Surrogate-model predictions

We ran estimated DFT-HSE06 on Al on Sn's site next to interstitial Na in rutile SnO2 (P42/mnm) (remark: shallow levels aren't counted) and found that its (+/0) charge transition level above the VBM is 0.37 eV.
We ran ML-predicted DFT-HSE06 on interstitial F next to interstitial Ni in monoclinic ZrO2 (P21/c) (remark: shallow levels aren't counted) and found that its (3+/2+) charge transition level above the VBM is 0.65 eV.
When a complex of Ga on the As site and Si on the Al site (GaAs–SiAl) in zinc blende AlAs is calculated with ML-estimated DFT-HSE06 (remark: shallow levels aren't counted), the acceptor ionization energy (0/−) is 1 eV.
When Sr on Hf's site next to interstitial Cr in monoclinic HfO2 (P21/c) is calculated with ML-estimated DFT-HSE06 (remark: shallow levels aren't counted), the (3+/2+) charge transition level above the VBM is 0.22 eV.
When Y on Si's site next to interstitial O in 4H-SiC (P63mc) is calculated with ML-estimated DFT-HSE06 (remark: shallow levels aren't counted), the (+/0) charge transition level above the VBM is 0.59 eV.
When Ca on Al's site next to F on O's site in rhombohedral LaAlO3 (R-3c) is calculated with estimated DFT-HSE06 (remark: shallow levels aren't counted), the (+/0) charge transition level above the VBM is 0.45 eV.
When a complex of Cl on the S site and an interstitial N atom (Cl_S–N_i) in 2H-MoS2 (P63/mmc) is calculated with estimated DFT-HSE06 (remark: shallow levels aren't counted), the (2+/+) charge transition level above the VBM is 0.1 eV.
We ran ML-predicted DFT-HSE06 on Mn on Al's site next to interstitial N in wurtzite AlN (P63mc) (remark: shallow levels aren't counted) and found that its (+/0) charge transition level above the VBM is 1.63 eV.
We ran estimated DFT-HSE06 on a complex of La on the Zn site and an interstitial Li atom (La_Zn–Li_i) in zinc blende ZnSe (F-43m) (remark: shallow levels aren't counted) and found that its (2+/0) charge transition level above the VBM is 2.33 eV.
We ran ML-estimated DFT-HSE06 on a complex of Be on the Zr site and Ga on the Zr site (BeZr–GaZr) in HfZrO4 (Pc) (an ordered alloy) (remark: shallow levels aren't counted) and found that its (+/0) charge transition level above the VBM is 0.91 eV.
When a complex of S on the O site and Zn on the Si site (SO–ZnSi) in α-quartz SiO2 (P3221) is calculated with estimated DFT-HSE06 (remark: shallow levels aren't counted), the (3+/2+) charge transition level above the VBM is 0.56 eV.
When a complex of a substitutional Au impurity and a substitutional O impurity (AuSi–OSi) in diamond cubic Si is calculated with ML-DFT-HSE06 (remark: shallow levels aren't counted), the acceptor ionization energy (0/−) is 0.79 eV.
When a complex of Na on the Zr site and interstitial O (Na_Zr–O_i) in zircon-type ZrSiO4 is calculated with ML-predicted DFT-HSE06 (remark: shallow levels aren't counted), the (−/2−) charge transition level above the VBM is 2.02 eV.
We ran ML-predicted DFT-HSE06 on S on O's site next to interstitial Co in rutile GeO2 (P42/mnm) (remark: shallow levels aren't counted) and found that its (5+/3+) charge transition level above the VBM is 0.15 eV.
We ran estimated DFT-HSE06 on a complex of As on the N site and a Si monovacancy (AsN–VSi) in β-Si3N4 (remark: shallow levels aren't counted) and found that its (2+/0) charge transition level above the VBM is 1.44 eV.
We ran ML-estimated DFT-HSE06 on Cd on Al's site next to Zr on Al's site in alpha-Al2O3 (R-3c) (remark: shallow levels aren't counted) and found that its (−/2−) charge transition level above the VBM is 7.72 eV.
When Ag on Ga's site next to Mn on Ga's site in wurtzite GaN (P63mc) is calculated with ML-DFT-HSE06 (remark: shallow levels aren't counted), the (+/0) charge transition level above the VBM is 0.73 eV.
When a complex of an interstitial Mn atom and an interstitial N atom (Mn_i–N_i) in cubic InP (F-43m) is calculated with estimated DFT-HSE06 (remark: shallow levels aren't counted), the (+/0) charge transition level above the VBM is 0.7 eV.
We ran ML-predicted DFT-HSE06 on a complex of La on the B site and a B monovacancy (LaB–VB) in cubic BAs (remark: shallow levels aren't counted) and found that its (−/2−) charge transition level above the VBM is 1.35 eV.
When a complex of Mn on the B site and a B monovacancy (MnB–VB) in h-BN is calculated with estimated DFT-HSE06 (remark: shallow levels aren't counted), the (2−/3−) charge transition level above the VBM is 4.81 eV.
We ran ML-estimated DFT-HSE06 on a complex of Ta on the Be site and Te on the O site (TaBe–TeO) in wurtzite BeO (P63mc) (remark: shallow levels aren't counted) and found that its (2+/+) charge transition level above the VBM is 4.04 eV.
When a complex of Nb on the Zn site and Si on the Zn site (NbZn–SiZn) in cubic ZnS is calculated with surrogate DFT-HSE06 (remark: shallow levels aren't counted), the (3+/2+) charge transition level above the VBM is 1.66 eV.
When a complex of Ca on the Ga site and an interstitial Mn atom (Ca_Ga–Mn_i) in InGaZnO4 (P2/m) (an ordered alloy) is calculated with ML-estimated DFT-HSE06 (remark: shallow levels aren't counted), the (3+/2+) charge transition level above the VBM is 0.59 eV.
We ran ML-predicted DFT-HSE06 on a complex of Cu on the In site and P on the In site (CuIn–PIn) in bixbyite In2O3 (Ia-3) (remark: shallow levels aren't counted) and found that its (2+/+) charge transition level above the VBM is 0.77 eV.
When a complex of Te on the As site and an interstitial Cu atom (Te_As–Cu_i) in cubic GaAs is calculated with ML-DFT-HSE06 (remark: shallow levels aren't counted), the (2+/0) charge transition level above the VBM is 0.95 eV.
We ran ML-estimated DFT-HSE06 on a complex of C on the O site and interstitial O (C_O–O_i) in hexagonal La2O3 (P-3m1) (remark: shallow levels aren't counted) and found that its (4+/2+) charge transition level above the VBM is 2.69 eV.
We ran surrogate DFT-HSE06 on a complex of a substitutional Te impurity and an interstitial Cr atom (Te_Ge–Cr_i) in Ge-I (remark: shallow levels aren't counted) and found that its (2+/+) charge transition level above the VBM is 0.61 eV.
When a complex of Li on the Si site and Sn on the Ge site (LiSi–SnGe) in zinc blende SiGe (an ordered alloy) is calculated with ML-estimated DFT-HSE06 (remark: shallow levels aren't counted), the (2−/3−) charge transition level above the VBM is 1.03 eV.
When a complex of an O monovacancy and an interstitial Fe atom (V_O–Fe_i) in Cu2O (Pn-3m) is calculated with surrogate DFT-HSE06 (remark: shallow levels aren't counted), the (+/0) charge transition level above the VBM is 1.59 eV.
When Ba on Ti's site next to C on O's site in tetragonal SrTiO3 (I4/mcm) is calculated with ML-DFT-HSE06 (remark: shallow levels aren't counted), the (4+/2+) charge transition level above the VBM is 2.11 eV.